Machine-learning estimates, not calculations

With ML-HSE06, we obtain for a Ba(Hf)-Ni(Hf) pair in baddeleyite-type HfO2 (remark: shallow levels aren't counted) a trap level Et − Ev (0/-) of 1.48 eV.